{"compound": "(0 1 0)-oriented orthorhombic CeRu2H6 surface", "space_group": "Cmmm", "method": "ML-DFT-r2SCAN", "γ_surf [J/m^2]": 0.73}
{"compound": "(10-17)-oriented hexagonal K2Y5Cu3Te5 surface", "space_group": "P-6m2", "method": "ML-DFT-r2SCAN", "γ_surf [J/m^2]": 0.50}